Surrogate-model predictions

Crystal, Functional, Remark, Work of separation [J/m²]
monoclinic Pt3Si(11-1)/orthorhombic SrSn(010) junction, surrogate r2SCAN+rVV10, -, 2.1
orthorhombic ZrSi(001)/orthorhombic TiB(101) junction, surrogate r2SCAN+rVV10, -, 3.2
Sb(0001) on V-ended V3Si(111) (A15 structure), surrogate r2SCAN+rVV10, "this method has passed no lab check, and failed one on pairs that react", 2.6
cubic Li2Se(110)/tetragonal LaOBr(001) junction, surrogate r2SCAN+rVV10, -, 0.3